Rough figures, taken from calculations and perturbed at random

Q: What does approximate HSE06 give for the first-neighbour pair formed by the Y_Hf substitutional defect and substitutional C on the O site in HfO2 [Pca21]?
A: The (-1/-2) level measured from the valence band maximum is 3.71 eV.